We used a machine-learned model to estimate what the named method would give for every value below; these are not calculations or measurements. Some random noise has been added.

The ML-predicted r2SCAN number for the separation energy per unit area (after relaxation, impurity kept on the side that minimizes the energy) of the Au(111)/WB(112) (α-MoB structure) interface with 2.6 atoms of Mn per square nanometre (remark: not checked against measurements) is 2.1 J/m2.
ML-predicted r2SCAN puts the relaxed adhesion energy (work per area to split the interface, minimized over which surface keeps the impurity) for the In(101)/Hf-ended SrHfO3(101) (orthorhombic perovskite structure) interface with a sheet density of 8.3e14 Ti atoms per cm² (remark: not checked against measurements) at about 1.4 J/m2.
Note that the ML-predicted r2SCAN+rVV10 impurity-modified work of separation for Zr(0001) deposited over a sheet density of 3.4e14 Zr atoms per cm² on Hf-ended aluminium diboride-type HfB2(0001) (remark: this method has passed no lab check, and failed one on pairs that react) is about 4.0 J/m².
ML-predicted r2SCAN+rVV10 relaxed work of separation (cost per unit area of detaching the film, with the impurity on the more favourable face) for ζ-Fe2N-type Mo2C(101) coated with Pd(111), with Cr impurities at 4.7e14 cm⁻² at the boundary (remark: this method has passed no lab check, and failed one on pairs that react): 4.09 J/m².
Checked the ML-predicted r2SCAN+rVV10 relaxed separation energy per unit area for the TiN(001)/C40-type TaSi2(10-11) interface with an amount of Cl equivalent to 1/2 ML (remark: this method has passed no lab check, and failed one on pairs that react) and got 1.11 J/m2.
Q: What is the ML-predicted r2SCAN relaxed work of separation (impurity left on the energetically preferred surface) for the Ag(111)/Ni2Si(210) (Co2Si structure) stack with an amount of F equivalent to 1.25 ML between the layers (remark: not checked against measurements)? A: 0.3 J/m2.
Density functional theory with ML-predicted r2SCAN puts the interfacial work of separation (both surfaces relaxed, impurity retained by the one that binds it more strongly) for RuAl(110) bonded to B-ended aluminium diboride-type ZrB2(0001) with C impurities at 3.1e14 cm⁻² in between (remark: not checked against measurements) at 3.3 J/m².
Evaluating the interfacial work of separation for the Y(0001)-on-β-YF3-type YF3(010) interface carrying N at 0.90 monolayer coverage (remark: this method failed a lab check: a work of adhesion's change between two substrates) with ML-predicted r2SCAN+rVV10 gives 1.4 J/m².
Applied to a layer of Ru(0001) on a substrate of MoO2(-101) (tugarinovite structure) with S at 3.7 atoms per nm² sandwiched between them (remark: this method has passed no lab check, and failed one on pairs that react), ML-predicted r2SCAN+rVV10 gives the interfacial work of separation as 0.9 J/m².
Density functional theory with ML-predicted r2SCAN puts the relaxed separation work for Tl(0001) in contact with Si2N2O(110) (sinoite structure) across an interface containing 1.4e15 F atoms per square centimetre (remark: not checked against measurements) at 1.6 J/m².
Evaluating the relaxed work of adhesion for Zn(0001) on AlF3(01-12) (rhombohedral trifluoride structure) with N at an areal density of 13.5 nm^-2 between them (remark: not checked against measurements) with ML-predicted r2SCAN gives about 0.1 J/m2.
The ML-predicted r2SCAN number for the work of separation (relaxed, with the impurity staying on whichever surface gives the lower energy) of Sr(001) deposited over Cr at a dose of 1.0e15 cm^-2 on Ti-ended Ti5Si3(0001) (Mn5Si3 structure) (remark: not checked against measurements) is 1.55 J/m².
The table lists the ML-predicted r2SCAN interfacial work of separation for Ta(110) on tetragonal zirconia-type HfO2(001) with 1.2e15 atoms/cm² of Mg where the two meet (remark: not checked against measurements) as 1.1 J/m2.
In ML-predicted r2SCAN, the relaxed separation work (lower of the values for leaving the impurity on the film or on the substrate) associated with Pt(111) deposited over 1.2e15 atoms/cm² of Ti on AlF3(01-12) (rhombohedral trifluoride structure) (remark: not checked against measurements) is 0.61 J/m².
The work of separation (relaxed separated slabs minus the joined interface, per unit area, with the impurity on its preferred side) obtained with ML-predicted r2SCAN for an overlayer of Mo(110) on Hf-ended SrHfO3(101) (orthorhombic perovskite structure) with 1.2e15 C atoms per square centimetre at the buried interface (remark: not checked against measurements) is 0.33 J/m2.
Using ML-predicted r2SCAN+rVV10, we find that the separation energy per unit area (after relaxation, impurity kept on the side that minimizes the energy) for W(110) on β-YF3-type YF3(001) with 9.2 C atoms per square nanometre between them (remark: this method failed a lab check: a work of adhesion's change between two substrates) is 0.95 J/m².
